Surrogate-model predictions for possibly hypothetical materials

1. hexagonal TiMo$_{2}$C$_{3}$ (P6$_{3}$/mmc, hexagonal): ML-r2SCAN bulk modulus 339 GPa
2. Lu4Se3 (R-3m): ML-r2SCAN resistivity at 300 K 84 μΩ cm
3. a-Ge–As–Se (18 at.% Ge, 12 at.% As and 70 at.% Se): ML-r2SCAN with HSE06's shift (remark: a learned potential made the glass; this method failed a lab check) estimated Tauc gap 1.75 eV
4. a-SiTaO$_{x}$ (Si:Ta = 58:42): ML-r2SCAN (remark: a learned potential made the glass) estimated gap with tail states 4.05 eV